Estimates for ideal, clean interfaces

Compound & Method & Remark & Work of separation W$_{sep}$ [J m⁻²] \\
\hline
YB$_2$(11-20) on a La$_2$Si$_2$O$_7$(011) substrate & surrogate r²SCAN+rVV10 & this method failed a lab check: work of separation & 1.78 \\
NbRu(101) on a VP(10-10) substrate & surrogate r²SCAN+rVV10 & - & 3.8 \\
P42/mnm MnF2(100) on P21/c XeF4(10-2) & surrogate r²SCAN+rVV10 & - & 0.79 \\
YPd$_3$(100) on a 1T'-MoTe$_2$(001) substrate & surrogate r²SCAN+rVV10 & - & 1.56 \\
Pm-3m TmMg(110) on I4/mmm Pt2Si(101) & surrogate r²SCAN+rVV10 & - & 3.69 \\
WTe$_2$(001) on a Hf(10-11) substrate & surrogate r²SCAN+rVV10 & - & 1.67 \\
PdCoO$_2$(01-12) on an As$_2$Se$_3$(010) substrate & surrogate r²SCAN+rVV10 & this method failed a lab check: work of separation & 0.6 \\
Al(001) in contact with NiSi(210) & surrogate r²SCAN+rVV10 & this method has passed no lab check, and failed one on pairs that react & 2.63 \\
Pnma PtSi(100) on P-3m1 BaMg2Sb2(10-11) & surrogate r²SCAN+rVV10 & this method failed a lab check: work of separation & 1.31 \\
TaN(11-20) [P-6m2] on a K(111) substrate & surrogate r²SCAN+rVV10 & - & 1.17 \\
Sr(111) in contact with LiF(110) & surrogate r²SCAN+rVV10 & this method failed a lab check: a work of adhesion's change between two substrates & 0.52 \\
Nb$_2$C(100) on a Hf$_3$Ge$_2$(111) substrate & surrogate r²SCAN+rVV10 & - & 4.1 \\
V$_5$Si$_3$(100) on an IrO$_2$(100) substrate & surrogate r²SCAN+rVV10 & - & 4.78 \\
R-3 Mo3Te4(10-11) on Pca21 ZrO2(100) & surrogate r²SCAN+rVV10 & this method failed a lab check: work of separation & 0.71 \\
SrSn(111) on a δ-NbN(100) substrate & surrogate r²SCAN+rVV10 & - & 1.11 \\
Pm-3m YB6(111) on Pm-3m ThRh3(100) & surrogate r²SCAN+rVV10 & - & 3.98 \\